None of the values below was calculated or measured; each is a machine-learned estimate of what the named method would yield. Some random noise has been added.

With the surrogate r2SCAN+rVV10 functional, the relaxed separation energy per unit area for the Sc (0001)/VB (101) interface after the addition of F at a coverage of 1/4 ML (remark: this method has passed no lab check, and failed one on pairs that react) works out to 3.5 J m⁻².
Next is TiN (001) bonded to HfSi (111) with 11.4 atoms of Cl per square nanometre in between (remark: not checked against measurements), where surrogate r²SCAN puts the work of adhesion (energy per area to part the interface into relaxed surfaces, leaving the impurity where the energy is lower) at 0.3 J m⁻².
Within the surrogate r²SCAN approximation, the work of adhesion (energy per area to part the interface into relaxed surfaces, leaving the impurity where the energy is lower) for a film of Al3Sc (111) on Sn-ended Zr2SnC (0001) with S at 0.50 monolayer coverage at the interface (remark: not checked against measurements) takes the value about 0.00 J m⁻².
Property: relaxed separation work (lower of the values for leaving the impurity on the film or on the substrate); system: Mo (110) bonded to N-ended Ta2N (11-21) with Mn at a dose of 1.2e15 cm^-2 in between (remark: not checked against measurements); surrogate r²SCAN value: 3.79 J m⁻².
System: Fe (110) bonded to O-ended PdCoO2 (0001) with N at an areal density of 2.9 nm^-2 in between (remark: this method has passed no lab check, and failed one on pairs that react); functional: surrogate r2SCAN+rVV10; relaxed adhesion energy (work per area to split the interface, minimized over which surface keeps the impurity): about 3.47 J m⁻².
Within the surrogate r²SCAN approximation, the interfacial work of separation (both surfaces relaxed, impurity retained by the one that binds it more strongly) for the Au (111)/B-ended ReB2 (0001) interface with S at 11.8 atoms per nm² (remark: not checked against measurements) takes the value about 0.0 J m⁻².
In the case of the Mo (110)/V-ended SrVO3 (001) interface after the addition of N at a coverage of 0.25 ML (remark: not checked against measurements), the relaxed separation energy per unit area from surrogate r²SCAN is about 1.8 J m⁻².
For a system consisting of Bi (0001) bonded to NiGe (011) with F at 9.8 atoms per nm² in between (remark: not checked against measurements), the surrogate r²SCAN relaxed work of adhesion is 0.26 J m⁻².
If surrogate r²SCAN is used for the Au (111)/YVO4 (100) junction incorporating P at a dose of 1.2e15 cm^-2 (remark: not checked against measurements), the resulting film-substrate work of separation (including relaxation, with the impurity remaining on the surface where it is more stable) is 0.3 J m⁻².
At the surrogate r²SCAN level, the film-substrate work of separation (including relaxation, with the impurity remaining on the surface where it is more stable) for an interface holding 5.5 O atoms per square nanometre between Pt (001) and RuO2 (101) (remark: not checked against measurements) is 1.4 J m⁻².
What does surrogate r²SCAN give for the film-substrate work of separation (including relaxation, with the impurity remaining on the surface where it is more stable) of Ni (001) on MgO (001) with a sheet density of 8.8e14 N atoms per cm² where the two meet (remark: not checked against measurements)? about 0.4 J m⁻².
System: the Rh (001)/Sc2O3 (110) interface with S at a coverage of 0.44 ML (remark: not checked against measurements); functional: surrogate r²SCAN; relaxed separation energy per unit area: 0.2 J m⁻².
Question: For In (101) bonded to Ti5Si3 (10-10) with Mn at a coverage of 1.00 ML in between (remark: not checked against measurements), what is the work of separation after relaxation in surrogate r²SCAN? Answer: 2.8 J m⁻².
